Approximate values: calculated results with some random noise added.

For a complex of a substitutional carbon impurity at the oxygen site and a substitutional zirconium impurity at the silicon site in low quartz (SiO₂) (remark: C_O–Zr_Si(-1) has rearranged away from the named sites), the E_bind for C(O)¹⁻ + Zr(Si)⁰ → (C(O)-Zr(Si))¹⁻ (positive = bound) expected from approximate PBE0 is about 0.52 eV.
Turning to GaSe on WSeTe, the approximate r²SCAN+rVV10 with HSE06 band edges E_c(top layer) - E_c(bottom layer) amounts to -0.2 eV.
Going by approximate r²SCAN+rVV10 with HSE06 band edges, the E_c(top layer) - E_c(bottom layer) for monolayer SnSb₂Te₄ stacked on monolayer PtSTe should be about -1.0 eV.
The three-dimensional migration energy that approximate HSE06 assigns to Ca migration by the vacancy mechanism in ZnS (F-43m, zinc-blende, on Zn's site, paired with a vacancy of Zn, charge -2) (remark: The r2SCAN search in 216 sites also met a path whose top is at only about 1.3 eV) is 1.76 eV.
Within approximate HSE06, the segregation energy E_seg from the InP interior for C substituting for As or P at the In₀.₅Al₀.₅As/InP(001) interface (1.43×10¹⁴ per cm²) comes to -0.25 eV.
Entry for the GeS(100)/PtF₄(110) heterojunction: approximate r²SCAN+rVV10 with HSE06 band edges E_v(film) - E_v(substrate) = 1.04 eV.
Next is the chlorine interstitial at the interface between In₀.₅Al₀.₅As and the In₀.₅Ga₀.₅As(001) substrate (1.44×10¹⁴ per cm²), where approximate r2SCAN puts the segregation energy E_seg from the In₀.₅Al₀.₅As interior at -0.06 eV.
Within the approximate HSE06 approximation, the E_c − ε(2+/0) for Be on Ga's site next to a vacancy of As in CuAu-I ordered InGaAs2 (P-4m2, an ordered alloy) takes the value about 0.74 eV.
The table lists the approximate HSE06 E_bind for neutral defects (positive = bound) for C on N's site next to a vacancy of N in wurtzite GaN (P63mc) as about 3.2 eV.
The value we adopt for the approximate dielectric-dependent hybrid with spin–orbit coupling E_c(second layer) - E_c(first layer) of the junction between β-Ga₁.₇₅Al₀.₂₅O₃ and β-Al₀.₇₅In₀.₅Ga₀.₇₅O₃, pseudomorphic on β-Ga₂O₃(010) is -0.23 eV.
